{"formula": "SnIrMgPt", "sg": "No. 216", "xc": "ML-r²SCAN", "estimated band gap [eV]": 0.00}
{"formula": "Cd5P2I4", "sg": "No. 21", "xc": "ML-r2SCAN+rVV10", "estimated band gap [eV]": 1.67}
{"formula": "P3Sb", "sg": "No. 166", "xc": "ML-r2SCAN+rVV10", "bulk modulus B0 [GPa]": 40.2}
{"formula": "EuRb2P4O12", "sg": "No. 82", "case": "point defect Vac_Rb (q = 0), Rb-rich conditions", "xc": "ML-r²SCAN", "defect formation energy [eV]": 1.87}
{"formula": "Cs2MoO4", "sg": "Pnma", "case": "Mo migration by the vacancy mechanism, charge: 2, path: the easiest", "xc": "ML-r2SCAN on a learned potential's paths", "migration energy ΔEm [eV]": 1.48}
{"formula": "monolayer SnS on As(01-12)", "xc": "ML-r2SCAN+rVV10 with HSE06 band edges", "remark": "this method failed a lab check", "φBn [eV]": 1.25}
{"formula": "Ba2HfS4(001) on an AlAs(110) substrate", "xc": "ML-r2SCAN+rVV10 with HSE06 band edges", "valence band step from the substrate to the film [eV]": -1.13}
{"formula": "Mg4CoNiH2Pd2O12", "sg": "No. 2", "xc": "ML-r2SCAN+U+rVV10", "valence-band hole effective mass [m₀]": 4.4}
{"formula": "RuInSi2P5", "sg": "P1", "xc": "ML-r²SCAN", "valence-band hole effective mass [m₀]": 0.83}
{"formula": "MoW2S6", "sg": "No. 187", "case": "point defect S_Mo", "xc": "ML-HSE", "remark": "further charges may be stable", "(0/−) defect level above the top of the valence band [eV]": 0.85}
{"formula": "(0001)-oriented IrAc4CTeI surface", "sg": "No. 156", "xc": "ML-r²SCAN", "γ_surf [J/m²]": 0.34}
{"formula": "ZnSe", "sg": "No. 216", "case": "point defect Co_Se, at the defect's most favorable μ limit", "xc": "ML-r2SCAN with HSE06 band edges", "remark": "further charges may be stable", "E_form (EF at midgap) [eV]": 2.46}
{"formula": "AgAuF4(101) with a Sn(110) overlayer", "xc": "ML-r2SCAN+rVV10", "remark": "this method failed a lab check", "ideal work of separation [J/m²]": 1.93}
{"formula": "Ti(0001) in contact with Y2O3(110)", "xc": "ML-r2SCAN+rVV10 with HSE06 band edges", "φBn [eV]": 1.18}
{"formula": "Be3As2", "sg": "No. 137", "case": "temperature: 300", "xc": "ML-r²SCAN", "direction-averaged phonon thermal conductivity of the isotopically pure crystal at 300 K from the Boltzmann transport equation with r2SCAN [W m⁻¹ K⁻¹]": 12.8}
{"formula": "ZrS3", "sg": "P21/m", "case": "P on S's site, in the growth that favours it most", "xc": "ML-r2SCAN+rVV10 with HSE06 band edges", "remark": "further charges may be stable", "E_form (EF at midgap) [eV]": 1.63}